These calculated values have been blurred a little, so none is exact.

With exchange and correlation described by approximate DFT (r2SCAN), the E(solute at interface) − E(solute in bulk Si0.5Ge0.5) for interstitial Li at the Si0.5Ge0.5/Si(001) interface (areal density 1.69 × 10¹⁴ cm⁻²) (remark: the alloy is an ordered stand-in) is 0.0 eV.
For the E(solute at interface) − E(solute in bulk In0.25Ga0.75N) of Sn incorporated on Ga or In sites at the In0.25Ga0.75N/GaN(0001) heterojunction interface (areal density 2.85 × 10¹⁴ cm⁻²), approximate hybrid DFT (HSE06) yields 0.00 eV.
We report the approximate hybrid DFT (HSE06) E(solute at interface) − E(solute in bulk GaAs) for Bi in place of As at the interface of Al0.5Ga0.5As on GaAs(001) (1.56×10¹⁴ per cm²) as about -0.01 eV.
Approximate DFT (r2SCAN) predicts the impurity energy at the interface relative to the Ge interior for substitutional Be on Ge or Si sites at the Ge/Si(001) interface (areal density 1.69 × 10¹⁴ cm⁻²) to be about 0.2 eV.
Using approximate DFT (r2SCAN), we find that the E(solute at interface) − E(solute in bulk InP) for Al in place of Ga or In at the interface of In0.5Ga0.5As on InP(001) (1.43×10¹⁴ per cm²) is about 0.0 eV.
This section concerns an interstitial copper atom at the interface of In0.5Ga0.5As grown on (001)-oriented InP (areal density 1.43 × 10¹⁴ cm⁻²), whose E(solute at interface) − E(solute in bulk InP) in approximate hybrid DFT (HSE06) is 0.0 eV.
Here the E(solute at interface) − E(solute in bulk In0.5Ga0.5As) for an interstitial fluorine atom at the interface of In0.5Ga0.5As grown on (001)-oriented InP (areal density 1.43 × 10¹⁴ cm⁻²) is given by approximate hybrid DFT (HSE06) as -0.2 eV.
For a system consisting of substitutional Ga on Ge or Si sites at the Si0.5Ge0.5/Si(110) interface (areal density 1.19 × 10¹⁴ cm⁻²) (remark: the alloy is an ordered stand-in), the approximate hybrid DFT (HSE06) E(solute at interface) − E(solute in bulk Si0.5Ge0.5) is 0.05 eV.
